Surrogate-model predictions

We ran ML-r2SCAN+rVV10 on P4/nmm BaHI(001) on F-43m AgI(110) and found that its work of separation is 0.19 J/m².
When P3221 SiO2(10-10) on R-3c IrF3(01-12) is calculated with ML-r2SCAN+rVV10, the work of separation is 3.47 J/m².
When an α-GaGeTe (0001)/tetragonal Ag2BaGeS4 (001) junction is calculated with ML-r2SCAN+rVV10, the work of separation is 0.28 J/m².
When Ta (110) on a TiSi (110) (FeB structure) substrate is calculated with ML-r2SCAN+rVV10 (remark: this method has passed no lab check, and failed one on pairs that react), the work of separation is 3.61 J/m².